Estimated by a model fitted to DFT

monoclinic Ta₂Se₃(10-1)/monoclinic Nb₂Se(100)
functional: ML-estimated r2SCAN+rVV10
work of separation (WoS): 1.1 J/m2

MAX-phase Ti₂GaN(0001)/tetragonal Ni₃P(110)
functional: ML-estimated r2SCAN+rVV10
work of separation (WoS): 4.7 J/m2

cubic NiMnSb(111)/orthorhombic Ag₂BaSnS₄(100)
functional: ML-estimated r2SCAN+rVV10
remark: this method failed a lab check: work of separation
work of separation (WoS): 1.8 J/m2

β′-TaRu(101)/chalcopyrite CuInTe₂(110)
functional: ML-estimated r2SCAN+rVV10
remark: this method failed a lab check: work of separation
work of separation (WoS): 2.1 J/m2

Pm-3m RuAl(100) on Pa-3 PdAs2(111)
functional: ML-estimated r2SCAN+rVV10
work of separation (WoS): 4.3 J/m2

cubic LaPd₃(100)/chalcopyrite CuAlTe₂(110)
functional: ML-estimated r2SCAN+rVV10
remark: this method failed a lab check: work of separation
work of separation (WoS): 1.9 J/m2

P63/mmc BN(0001) on Pnnm RuP2(001)
functional: ML-estimated r2SCAN+rVV10
work of separation (WoS): 0.5 J/m2

tetragonal SnO₂(100)/orthorhombic SiS₂(010)
functional: ML-estimated r2SCAN+rVV10
work of separation (WoS): 0.2 J/m2

cubic Laves phase ScNi₂(100)/trigonal TiSe₂(0001)
functional: ML-estimated r2SCAN+rVV10
work of separation (WoS): 2 J/m2

rhombohedral In₆WO₁₂(11-20)/tetragonal SrHCl(001)
functional: ML-estimated r2SCAN+rVV10
work of separation (WoS): 0.5 J/m2

hexagonal Zr₃Al₃C₅(0001)/cubic LaS(100)
functional: ML-estimated r2SCAN+rVV10
work of separation (WoS): 1.6 J/m2

tetragonal Ti₃Ge(110)/cubic TbHg(100)
functional: ML-estimated r2SCAN+rVV10
work of separation (WoS): 2.8 J/m2